{"compound": "a-SrO–TiO2–SiO2 (43 mol% SrO, 29 mol% TiO2, 28 mol% SiO2)", "method": "ML-DFT (r2SCAN)", "remark": "a learned potential made the glass", "low-frequency dielectric constant": 12.3}
{"compound": "ZrO2/crystalline Zr3TiN4 interface, with 2 O/nm² at the interface", "method": "ML-DFT (r2SCAN)", "remark": "a learned potential made the glass", "W_sep (unrelaxed) [J m⁻²]": 4.26}
{"compound": "Sb4As2O15", "space_group": "I4/mmm, tetragonal", "method": "ML-hybrid DFT (HSE06)", "predicted electronic band gap [eV]": 2.10}
{"compound": "amorphous Co65B27Si8", "method": "ML-DFT (r2SCAN)", "remark": "a learned potential made the glass", "formation energy E_f [eV/atom]": -0.06}
{"compound": "Ti4Mn2IrSn", "space_group": "P-3, trigonal", "method": "ML-DFT (r2SCAN)", "predicted electronic band gap [eV]": 0.00}
{"compound": "ScHfPt2", "space_group": "Cmcm, orthorhombic", "method": "ML-DFT (r2SCAN)", "bulk modulus K [GPa]": 164}
{"compound": "TiAu8", "space_group": "I4/mmm", "system": "(001) surface", "method": "ML-DFT (r2SCAN)", "electron work function [eV]": 4.89}
{"compound": "Tl2Ca2Pb2Te3Ge4S16", "space_group": "I-42d, tetragonal", "method": "ML-DFT (r2SCAN)", "average lattice thermal conductivity κL at room temperature without isotope scattering (Boltzmann transport equation, r2SCAN) [W/(m·K)]": 0.309}